Properties predicted by machine learning for known or invented materials (not simulated directly).

Crystal & Space group & Case & Functional & Valence band maximum below the vacuum level [eV] \\
\hline
Ge$_{2}$TcO$_{6}$ & P$\bar{3}$1m, No. 162 & (0001) facet & ML-r²SCAN & 6.86 \\
Cu$_{2}$Mg$_{3}$S$_{4}$ & P4$_{2}$/nmc, No. 137 & (110) facet & ML-r²SCAN & 4.73 \\
Bi$_{6}$NpS$_{12}$ & R$\bar{3}$, No. 148 & (11$\bar{2}$0) facet & ML-r²SCAN & 5.29 \\
Na$_{2}$BaTiO$_{4}$ & I$\bar{4}$2m, No. 121 & (100) facet & ML-r²SCAN & 5.42 \\
Sr$_{2}$LaTaO$_{6}$ & C2/m, No. 12 & (42$\bar{3}$) facet & ML-r²SCAN & 5.36 \\
Ca$_{7}$Mg$_{2}$As$_{2}$Te$_{6}$ & R$\bar{3}$m, No. 166 & (11$\bar{2}$0) facet & ML-r²SCAN+rVV10 & 4.22 \\
Cs3K2AuBi2 & R-3m & (01-15) surface & ML-r²SCAN & 2.16 \\
Ca8Ba8GeO4(AsO4)7F8 & C2 & (100) surface & ML-r²SCAN & 5.68 \\